{"formula": "gallium antimonide/GaAsSb (93.75% Sb) heterostructure, coherently strained to (001)-oriented AlSb", "xc": "ML-HSE06+SOC", "remark": "this method failed a lab check", "electron barrier from the first layer into the second [eV]": -0.10}
{"formula": "Al0.1875Ga0.8125N/In0.0625Al0.9375N on AlN(10−10)", "xc": "ML-HSE06+SOC", "remark": "this method failed a lab check", "electron barrier from the first layer into the second [eV]": 0.66}
{"formula": "germanium/AlAsSb (43.75% Sb) heterostructure, coherently strained to (001)-oriented Si", "xc": "ML-HSE06+SOC", "remark": "this method failed a lab check", "electron barrier from the first layer into the second [eV]": -0.32}
{"formula": "indium arsenide/GaPSb (93.75% Sb) heterostructure, coherently strained to (110)-oriented MgSe0.125Te0.875", "xc": "ML-HSE06+SOC", "remark": "this method failed a lab check", "electron barrier from the first layer into the second [eV]": 0.74}